Rough figures, taken from calculations and perturbed at random.

In the approximate r2SCAN with hybrid band edges description of a-Ta2Zr2O9 on top of 4H-SiC (remark: a learned potential made the glass; this method failed a lab check: barrier for electrons), the conduction band offset of the insulator with respect to the semiconductor is 0.15 eV.
The approximate r2SCAN with HSE06 band edges data give the electron injection barrier for a TiRh3 contact to β-Ga2O3(100) (remark: this method failed its lab check) as 0.35 eV.
Within approximate r2SCAN+rVV10 with HSE06 band edges, the electron injection barrier for TiC(100) (Fm-3m) on SiC2N4(100) (Pn-3m) (remark: this method failed a lab check: a barrier's change between two metals on one substrate) comes to about 3.45 eV.
With the approximate r2SCAN with HSE06 band edges functional, the electron injection barrier for a ScNiSi contact to Ge(111) (remark: this method failed its lab check) works out to -0.5 eV.
In the approximate r2SCAN+rVV10 with HSE06 band edges description of Cmcm ScGe2(010) on Fd-3m C(100) (remark: this method failed a lab check: a barrier's change between two metals on one substrate), the electron injection barrier is about 4.47 eV.
Question: For P42/mnm RuO2(101) on I4/mmm Bi2O2Se(112) (remark: this method failed a lab check: a barrier's change between two metals on one substrate), what is the electron injection barrier in approximate r2SCAN+rVV10 with HSE06 band edges? Answer: 0.43 eV.
Checked the approximate r2SCAN with HSE06 band edges electron injection barrier for a Be5Au contact to GaN(0001) (remark: this method failed its lab check) and got about -0.25 eV.
Based on approximate r2SCAN+rVV10 with HSE06 band edges, the electron injection barrier for Ir(001) on LiTaO3(10−10) (lithium niobate structure) is estimated at about 1.98 eV.
Entry for a film of Ir(001) on polar orthorhombic hafnia-structured HfO2(110): approximate r2SCAN+rVV10 with HSE06 band edges electron injection barrier = about 3.4 eV.
